Task: estimate the ML-r²SCAN+rVV10 and r²SCAN result for Ca4Mg3CdSe6S2 [P21/c, monoclinic].
Answer: elastic constant (C44) 36.6 GPa

Q: What does ML-r2SCAN give for La2MnPt3Ga4 [P-4m2, tetragonal]?
A: The elastic constant (C44) is 41.3 GPa.

Q: What does ML-r2SCAN give for Pb3Pd2Ni2 [C2/m]?
A: The elastic constant (C44) is 29.4 GPa.

Task: estimate the ML-r2SCAN result for ScY2P [I4/mmm, tetragonal].
Answer: elastic constant (C44) 42.2 GPa

Task: estimate the ML-r2SCAN result for SbRh4Sn2 [R-3m].
Answer: elastic constant (C44) 57.8 GPa

Q: What does ML-r2SCAN give for CaOs2Ge2 [I4/mmm, tetragonal]?
A: The elastic constant (C44) is 57.9 GPa.

Task: estimate the ML-r2SCAN result for Ba5La3Dy2Mn5S20 [Cmcm, orthorhombic].
Answer: elastic constant (C44) 26.4 GPa

Task: estimate the ML-r2SCAN result for Fe2AuZn3 [P4/mmm, tetragonal].
Answer: elastic constant (C44) 69.2 GPa